## orthorhombic CuRb2Br4 (Pnma)
ML-r²SCAN+rVV10 results
normalized volume derivative of the magnetic moment, (V/M)(dM/dV): 0.09

## ZrNbCoAs4Pt3 (C222)
ML-r2SCAN results
normalized volume derivative of the magnetic moment, (V/M)(dM/dV): 2.62

## orthorhombic Co4Ga4VSc6 (Pmma)
ML-r2SCAN results
normalized volume derivative of the magnetic moment, (V/M)(dM/dV): 2.24

## tetragonal IrCo2Ti (P4/mmm)
ML-r2SCAN results
normalized volume derivative of the magnetic moment, (V/M)(dM/dV): 1.54

## hexagonal AlCo3Ta2 (P63/mmc)
ML-r2SCAN results
normalized volume derivative of the magnetic moment, (V/M)(dM/dV): 2.89

## tetragonal AuMn3 (I4/mmm)
ML-r2SCAN results
normalized volume derivative of the magnetic moment, (V/M)(dM/dV): 0.53

## rhombohedral MoMn2SrC2O9 (R-3)
ML-r²SCAN+U results
normalized volume derivative of the magnetic moment, (V/M)(dM/dV): 0.11

## rhombohedral GdBiO2 (R-3m)
ML-r2SCAN results
normalized volume derivative of the magnetic moment, (V/M)(dM/dV): 0.01

## monoclinic NbCoF6 (C2/m)
ML-r2SCAN results
normalized volume derivative of the magnetic moment, (V/M)(dM/dV): 0.03

## Tl2Cr2SiS6 (C2/m)
ML-r2SCAN results
normalized volume derivative of the magnetic moment, (V/M)(dM/dV): 0.24

## YGaCoO4 (P3m1)
ML-r²SCAN+U results
normalized volume derivative of the magnetic moment, (V/M)(dM/dV): 0.07

## Li2MnHfO4 (Pmn21)
ML-r²SCAN+U results
normalized volume derivative of the magnetic moment, (V/M)(dM/dV): 0.06

## ScFe12Ni2GePt6 (P-43m)
ML-r2SCAN results
normalized volume derivative of the magnetic moment, (V/M)(dM/dV): 0.53

## monoclinic CrMg3Si2 (C2/m)
ML-r2SCAN results
normalized volume derivative of the magnetic moment, (V/M)(dM/dV): 1.04

## orthorhombic Ru3NbTi4 (Pmmm)
ML-r²SCAN+rVV10 results
normalized volume derivative of the magnetic moment, (V/M)(dM/dV): 7.65